Machine-learning estimates, not calculations

rutile SnO2, interstitial Br atoms, q = -1 by ML-estimated r2SCAN -> energy barrier for diffusion (excluding formation) 0.39 eV
diamond, In on C's site next to interstitial Na by ML-HSE06 -> binding energy with the Fermi level at the conduction band's bottom 1.56 eV
MgO [Fm-3m], interstitial Na, q = +1, rock-salt by surrogate r2SCAN -> migration enthalpy 1.09 eV
3C-SiC, oxygen atom occupying a carbon site next to sulfur substituting for silicon by surrogate HSE06 -> neutral complex dissociation energy 2.5 eV
HfSiO4, O-site Br with an adjacent O vacancy in the +1 charge state, zircon-type by estimated r2SCAN -> hopping barrier for long-range diffusion 4.28 eV
antiferrodistortive SrTiO3, B occupying one Ti site and the K-on-Ti substitution side by side by ML-HSE06 -> binding energy when E_F lies at the host's own trapped hole's level 0.85 eV
cubic BAs [F-43m], P substituting for As with C at an interstitial site as its nearest neighbour by ML-estimated HSE06 -> binding energy of the +2 complex 0.53 eV
HfZrO4 [Pc], Mg substituting for Zr paired with substitutional Al on the Hf site at nearest-neighbour distance, an ordered alloy by ML-predicted HSE06 -> charge-conserving binding energy for Al_Hf(-1) + Mg_Zr(-2) → Al_Hf–Mg_Zr(-3) -0.1 eV
zinc-blende SiGe, nearest-neighbour pair of Cu occupying one Si site and Pt occupying one Si site, an ordered alloy by ML-predicted HSE06 (remark: shallow levels aren't counted) -> ε(-2/-3) referenced to the valence band edge 0.95 eV
alpha-CaF2, Ge substituting for Ca paired with the Re-on-Ca substitution at nearest-neighbour distance by ML-estimated HSE06 -> association energy for Ge_Ca(0) + Re_Ca(+1) → Ge_Ca–Re_Ca(+1) 0.93 eV
wurtzite AlN [P63mc], Na_Al-Cr_i complex by ML-predicted HSE06 (remark: shallow levels aren't counted) -> ε(+3/+2) − E_V 0.07 eV
β-Ga2O3, Ni atom at an interstitial site beside Ni in place of one Ga atom by ML-HSE06 -> pair binding energy at total charge +1 1.38 eV
baddeleyite (ZrO2), P on the Zr site next to interstitial Mn by ML-HSE06 -> binding energy associated with P_Zr(+1) + Mn_i(+1) → P_Zr–Mn_i(+2) 1.12 eV
LaAlO3, diffusing Zr interstitials [+4], rhombohedral by ML-predicted r2SCAN -> kinetic barrier to long-range diffusion 2.86 eV
C54 TiSi2, Co on Si moving with a neighbouring V_Si by estimated r2SCAN -> migration barrier 1.15 eV
α-quartz SiO2, As_Si substitution next to an extra, interstitial Cu atom by ML-predicted HSE06 -> Fermi-level-dependent binding energy at mid-gap 1.2 eV
Ta [Im-3m], Cl_Ta–V_Ta pair, bcc by ML-predicted r2SCAN -> migration barrier 1.15 eV
rutile GeO2, H_i-H_i pair by estimated HSE06 (remark: shallow levels aren't counted) -> +2/0 thermodynamic level below the CBM 0.22 eV
baddeleyite-type HfO2, Nb on Hf's site next to interstitial Li by surrogate HSE06 (remark: shallow levels aren't counted) -> E(-1/-2) − E_VBM 5.66 eV
bulk 2H-MoS2, one P atom in place of a host S atom adjacent to the B-on-Mo substitution by ML-estimated HSE06 -> complex binding energy, B_Mo(-1) + P_S(-1) → B_Mo–P_S(-2) 0.12 eV
bixbyite In2O3, +1 state of I atom at an interstitial site by ML-predicted r2SCAN -> migration barrier 1.19 eV
hexagonal La2O3, Ba occupying one La site adjacent to Si substituting for La by estimated HSE06 (remark: shallow levels aren't counted) -> 0/-2 level, VBM-referenced 4.78 eV
Cu2O [Pn-3m], Ga_Cu-V_Cu pair by ML-HSE06 (remark: shallow levels aren't counted) -> position of the +1/0 level above the VBM 1.51 eV
TaN [P-6m2], Zr_N–V_N pair, WC-type by surrogate r2SCAN -> long-range migration barrier 4.91 eV